Sc2SiIr (space group Fm-3m) by ML-r²SCAN -> interband imaginary permittivity ε″ at 0.75 eV 29
Ir₂Zn (space group Fd3̄m) by ML-r²SCAN -> interband imaginary permittivity ε″ at 0.75 eV 66
RhIr₆Cu₁₀V₆Hf (space group R3m) by ML-r²SCAN -> interband imaginary permittivity ε″ at 0.75 eV 52
Ti₃AgRa₄O₁₂ (space group Im3̄m) by ML-r²SCAN -> interband imaginary permittivity ε″ at 0.75 eV 8
AgLi (space group Pm3̄m) by ML-r²SCAN -> interband imaginary permittivity ε″ at 0.75 eV 24
Nb3MoRu (space group I4mm) by ML-r2SCAN+rVV10 -> interband imaginary permittivity ε″ at 0.75 eV 60
Ti₄SiS₂ (space group Cmcm) by ML-r²SCAN -> interband imaginary permittivity ε″ at 0.75 eV 51
Sr2B7Rh7 (space group P4/mmm) by ML-r²SCAN -> interband imaginary permittivity ε″ at 0.75 eV 26